Task: estimate the ML-DD-RSH-CAM result for a Mg_Ga center in GaN (P63mc) (remark: further charges may be stable).
Answer: ε(-1/0) − Ev 0.62 eV

Q: What does ML-HSE06 give for a Sb_i center in ScSbO4 (P2/c) (remark: further charges may be stable)?
A: The ε(-1/0) − Ev is 4.18 eV.

Task: estimate the ML-HSE06 result for a V_Mg center in Dy2MgS4 (C2/m) (remark: further charges may be stable; 4f levels left out).
Answer: ε(-1/0) − Ev 0.63 eV

Q: What does ML-HSE06 give for a V_Ga center in Ga3YN4 (Pm) (remark: further charges may be stable)?
A: The ε(-1/0) − Ev is 1.50 eV.

Q: What does ML-HSE06 give for Te on F's site in BaThF6 (R-3m) (remark: further charges may be stable)?
A: The ε(-1/0) − Ev is 4.80 eV.

Task: estimate the ML-HSE06 result for Eu on Y's site in YAl3(BO3)4 (R32) (remark: further charges may be stable).
Answer: ε(-1/0) − Ev 3.69 eV

Q: What does ML-r²SCAN+rVV10 with HSE06 band edges give for an Al_Sn center in SnS2 (P63mc) (remark: further charges may be stable)?
A: The ε(-1/0) − Ev is 0.74 eV.

Task: estimate the ML-DD-RSH-CAM result for Sn on Sb's site in IrSb2 (P21/c) (remark: further charges may be stable).
Answer: ε(-1/0) − Ev 0.00 eV

Q: What does ML-r²SCAN+rVV10 with HSE06 band edges give for a Pd_Mg center in Ag2MgSiTe4 (I-42m) (remark: further charges may be stable)?
A: The ε(-1/0) − Ev is 0.63 eV.

Task: estimate the ML-HSE06 result for a Cu_Ti center in Cu2Ti3O8 (P4332) (remark: further charges may be stable).
Answer: ε(-1/0) − Ev 0.92 eV

Q: What does ML-r²SCAN with HSE06 band edges give for a V_Ag center in Ag2ZnSnS4 (Pmn21) (remark: further charges may be stable)?
A: The ε(-1/0) − Ev is 0.09 eV.

Task: estimate the ML-HSE06 result for a Rh_C center in C12H13O9Rb (P-1) (remark: further charges may be stable).
Answer: ε(-1/0) − Ev 2.86 eV

Q: What does ML-HSE06 give for a Ni_Zn center in Zn2TeSe (P-4m2) (remark: further charges may be stable)?
A: The ε(-1/0) − Ev is 1.34 eV.

Task: estimate the ML-HSE06 result for a Se_P center in Sr3P14 (P21/c) (remark: further charges may be stable).
Answer: ε(-1/0) − Ev 1.85 eV

Q: What does ML-r²SCAN with HSE06 band edges give for a V_Sr center in Sr2Bi2Te5 (P-3m1) (remark: further charges may be stable)?
A: The ε(-1/0) − Ev is 0.05 eV.